## Ge28Se9S3 in R-3m
ML-DFT-r2SCAN results
electrical resistivity at 300 K: 81 μΩ-cm

## InNa2RbBr6 in Imm2, #44
ML-r2SCAN+rVV10 results
estimated Eg: 3.02 eV

## SnMgCu2Te2S2 in C2, #5
ML-DFT-r2SCAN results
mh*: 0.69 m_0

## Fr3AsS3 in P2_1/m, #11
ML-r2SCAN+rVV10 results
Tr(κL)/3 of the isotopically pure material at room temperature (BTE, r2SCAN functional): 0.33 W/(m·K)

## interface of Al0.8125Ga0.1875N with In0.0625Al0.1875Ga0.75N (substrate: AlN(0001))
ML-HSE06+SOC results
remark: this method failed a lab check
conduction band step from Al0.8125Ga0.1875N to In0.0625Al0.1875Ga0.75N: -1.08 eV

## Ba5Si2N6 in P-1, #2, at 300 K
ML-DFT-r2SCAN results
lattice thermal conductivity κ_pure of isotopically pure material: 1.22 W/(m·K)

## tetragonal magnesium fluoride (100) on top of orthorhombic strontium zirconate (001)
ML-r2SCAN+rVV10 results
remark: this method failed a lab check
W_sep: 1.75 J/m²

## amorphous Fe67B20P13
ML-DFT-r2SCAN results
remark: a learned potential made the glass
density: 6.92 g/cm3

## Bi2TlCs2F10 in Pmmm, #47, (011) slab
ML-DFT-r2SCAN results
E_surf: 0.23 J/m²

## C7H5AuN2 in P21/c
ML-r2SCAN+rVV10 results
average electron effective mass: 1.82 m_0

## KInSe2O6 in P1, #1
ML-DFT-r2SCAN results
average electron effective mass: 1.24 m_0

## Ra2LuReO6 in Fm-3m
ML-DFT-r2SCAN results
estimated Eg: 0.00 eV

## MoV6Mg4LaBa3O22 in P-1, #2
ML-DFT-HSE06 results
estimated Eg: 1.50 eV

## amorphous Si81Ta19 oxynitride with 39% N
ML-DFT-HSE06 results
remark: a learned potential made the glass
estimated gap with tail states: 3.27 eV

## V3Ir/zinc telluride (001) contact
ML-DFT-r2SCAN results
interface energy: 1.63 J/m²

## ordered In0.75Ga0.25BP2 in C2/c, #15, vacancy-mediated boron self-diffusion, ion charge: 3, path: the easiest
ML-r2SCAN+rVV10 on a learned potential's paths results
Em: 2.69 eV

## Si6Ti12O in R-3m, #166, (10-12) slab
ML-DFT-r2SCAN results
E_surf: 2.16 J/m²

## Ga3Er5 in P4/ncc, #130, (100) slab
ML-DFT-r2SCAN results
work function Φ: 3.23 eV

## interface of potassium niobate with Y0.5Bi0.5Al0.25Lu0.75O3 (substrate: LaScO3(001))
an ML model of a dielectric-dependent hybrid+SOC results
remark: this method failed a lab check
valence band step from Y0.5Bi0.5Al0.25Lu0.75O3 to KNbO3: -0.82 eV

## FeTi3Na6C9N12 in P2_1/c, #14
ML-DFT-r2SCAN results
estimated Eg: 0.47 eV

## amorphous Ta0.6Tm0.4O2.1 on Si
ML-r2SCAN with hybrid band edges results
remark: a learned potential made the glass; this method failed a lab check; 4f levels left out
conduction band offset (barrier for electrons): 0.99 eV

## 1L platinum disulfide in contact with cobalt(10-10)
ML-r2SCAN+rVV10 with HSE06 band edges results
remark: this method failed a lab check
n-type barrier height: 1.31 eV

## ScMnBaTe2At in Cmcm, #63
ML-r2SCAN and r2SCAN+rVV10 results
static relative permittivity: 14.8

## interface of In0.25Al0.75N with In0.0625Al0.9375N (substrate: AlN(0001))
ML-HSE06+SOC results
remark: this method failed a lab check
conduction band step from In0.25Al0.75N to In0.0625Al0.9375N: 1.05 eV